Surrogate-model predictions

1. silicon, nearest-neighbor pair of Pd on the Si site and Cu on the Si site: ML-HSE06 pair binding energy (Cu_Si(0) + Pd_Si(0) → Cu_Si–Pd_Si(0)) 1.7 eV
2. monoclinic Ga2O3, Na_Ga-Zn_Ga pair: estimated HSE06 binding energy (positive if they attract) (between neutral defects) 0.75 eV
3. monoclinic ZrO2, Ga-on-O substitution directly beside the Mg_Zr substitutional defect: estimated HSE06 association energy for Ga_O(0) + Mg_Zr(-2) → Ga_O–Mg_Zr(-2) 0.78 eV
4. m-HfO2, nearest-neighbor pair of a Mn interstitial and Ba substituting for Hf: estimated HSE06 energy released by the reaction Ba_Hf(-1) + Mn_i(+3) → Ba_Hf–Mn_i(+2) 2.39 eV
5. α-quartz SiO2, single C interstitial next to substitutional Y on the Si site: surrogate HSE06 equilibrium binding energy at the valence band's top 0.85 eV
6. wurtzite AlN, Ca on the Al sublattice immediately neighbouring a single Ni interstitial: ML-predicted HSE06 energy gain upon Ca_Al(0) + Ni_i(+2) → Ca_Al–Ni_i(+2) 0.77 eV
7. 4H-SiC, nearest-neighbour configuration of a single Zn atom replacing Si and one N atom in an interstitial position: ML-HSE06 binding energy (Fermi level at mid-gap) 1.21 eV
8. wurtzite GaN, interstitial cobalt beside a tungsten atom occupying a gallium site: ML-predicted HSE06 binding energy of the complex formed via W_Ga(+2) + Co_i(+1) → W_Ga–Co_i(+3) -0.87 eV
9. α-Al2O3, complex of a Ga atom occupying an Al site and a S_O substitution: ML-HSE06 complex binding energy with E_F at mid-gap 0.31 eV
10. cubic InP (space group F-43m), Fe on In's site next to Ti on In's site: ML-HSE06 charge-conserving binding energy for Fe_In(0) + Ti_In(+1) → Fe_In–Ti_In(+1) 0.02 eV
11. anatase TiO2 (space group I41/amd), N substituting for O adjacent to a single In atom replacing Ti: surrogate HSE06 binding energy (positive if they attract) (Fermi level at the host's own trapped hole's level) 0.41 eV
12. rutile GeO2 (space group P42/mnm), substitutional Mg on the Ge site with a single Cl atom replacing O as its nearest neighbour: ML-estimated HSE06 binding energy for all-neutral constituents 4.03 eV